Surrogate-model predictions

hcp Ru, vacancy-mediated Al diffusion on the Ru sublattice
functional: ML-predicted r²SCAN
migration barrier: 2.12 eV

fluorite-type CaF2, vacancy-mediated As diffusion on the Ca sublattice, charge state +1
functional: ML-estimated r²SCAN
migration barrier: 2.36 eV

rutile (TiO2), Na–Nb defect pair (Na_i–Nb_Ti)
functional: estimated HSE06
remark: shallow levels aren't counted
charge-state transition level (2+/1+) referenced to the VBM: 3.15 eV

rutile GeO2 in P42/mnm, Sn–N defect pair (Sn_Ge–N_O)
functional: ML-estimated HSE06
association energy for neutral pair from neutral constituents (positive if bound): -0.12 eV

ordered zincblende Si0.5Ge0.5, Ni diffusing interstitially, charge state +1
functional: ML-predicted r²SCAN
migration barrier: 0.32 eV

zircon-type ZrSiO4, Sc–Be defect pair (Sc_Zr–Be_Zr)
functional: ML-predicted HSE06
remark: shallow levels aren't counted
charge-state transition level (0/1-) referenced to the VBM: 0.9 eV

α-Al2O3, Y–Be defect pair (Y_Al–Be_Al)
functional: estimated HSE06
remark: shallow levels aren't counted
charge-state transition level (0/1-) referenced to the VBM: 1.42 eV

rhombohedral YOF, I diffusing interstitially, charge state +1
functional: ML-predicted HSE06
migration barrier: 1.26 eV

wurtzite AlN in P63mc, O–O defect pair (O_N–O_N)
functional: ML-predicted HSE06
association energy for Fermi level in the middle of the gap (positive if bound): -0.59 eV

bixbyite In2O3 in Ia-3, As on O's site next to a vacancy of In
functional: ML-HSE06
association energy for Fermi level at the conduction band minimum (positive if bound): 3.09 eV

HfSiO4 in I41/amd, Ag on Hf's site next to Mg on Si's site
functional: ML-predicted HSE06
association energy for Ag_Hf^{1-} + Mg_Si^{0} -> (Ag_Hf–Mg_Si)^{1-} (positive if bound): 1.24 eV

wurtzite GaN, vacancy-mediated I diffusion on the N sublattice, charge state +3
functional: estimated HSE06
migration barrier: 4.16 eV

BN in F-43m, O on N's site next to Sr on B's site
functional: ML-HSE06
association energy for O_N^{0} + Sr_B^{1-} -> (O_N–Sr_B)^{1-} (positive if bound): 2.48 eV

beta-Ga2O3, Lu–La defect pair (Lu_Ga–La_Ga)
functional: ML-estimated HSE06
association energy for La_Ga^{1+} + Lu_Ga^{0} -> (La_Ga–Lu_Ga)^{1+} (positive if bound): 0.09 eV

α-quartz SiO2 in P3221, K–Sc defect pair (K_i–Sc_Si)
functional: estimated HSE06
remark: shallow levels aren't counted
charge-state transition level (0/2-) referenced to the VBM: 7.3 eV

zincblende GaAs, F–Na defect pair (F_i–Na_Ga)
functional: ML-predicted HSE06
remark: shallow levels aren't counted
charge-state transition level (1+/0) referenced to the VBM: 0.05 eV